Estimates, from a fitted model

# ML-estimated volume per atom [Å³ per atom]
TmO(OH) (P21/m), 10.60
ZnAsH6C3NO3, 10.68
Si0.96B0.04C, 10.35
SrYNi2O5, 11.70
KZr0.95Co0.05F5, 14.97
Co(OH)Br, 14.47
P15Au3I2, 22.3
BrGdO4W, 17.87
BH7CSb, 11.39
Co2C5O2F4, 14.56
BaGeV2O8, 14.43
Al2KOsO6, 12.75
BrC4LiO4, 14.58
Rb3B6BrO10 (No. 160), 13.90
H6C2TeOCl2, 13.90
Sc2FeB2Co5, 11.35